According to ML-r2SCAN with HSE06 band edges, the Pd2As–SiGe(110) interface (remark: this method failed a lab check) has an electron Schottky barrier of 0.77 eV.
According to ML-DFT-HSE06, orthorhombic Ta8InTe (space group Cmcm) has an estimated band-gap energy of 0.00 eV.
According to ML-r2SCAN+rVV10, the Bi2O3(010)/Ta(110) interface (remark: this method failed a lab check) has an ideal work of separation (W_sep) of 3.09 J/m2.
According to ML-DFT-r2SCAN, cubic MgPdIrSi (space group F-43m) has an intraband plasma frequency of 6.21 eV.
At the ML model of the study of adsorption in HSE06+D4 (starting from r2SCAN's structures) level, a (1 1 1)-oriented orthorhombic CaRu2Ba2 surface (space group Fddd) shows a HSE06-D4 E_ad of F of -2.68 eV.
According to ML-r2SCAN with HSE06 band edges, WB2 on ZnO(10-10) (remark: this method failed a lab check) has an electron Schottky barrier of -0.19 eV.
According to ML-DFT-HSE06, the (0001) surface of SrNi2(PO4)2 (space group R-3) (from the bulk band edges) has an ionization energy of 6.19 eV.
According to ML-r2SCAN+rVV10, the monolayer arsenene/VTe2 interface has an unrelaxed work of adhesion of 0.26 J/m2.